monolayer arsenene on an Os(0001) electrode by ML-r2SCAN+rVV10 → unrelaxed W_sep 2.0 J/m2
monolayer α-In2Se3 (tetrahedral In down) on a TaS2 electrode by ML-r2SCAN+rVV10 → unrelaxed W_sep 0.3 J/m2
monolayer SnO on a TiSe2 electrode by ML-r2SCAN+rVV10 → unrelaxed W_sep 0.2 J/m2
monolayer HfSe2 on a Ru(10-11) electrode by ML-r2SCAN+rVV10 → unrelaxed W_sep 1.5 J/m2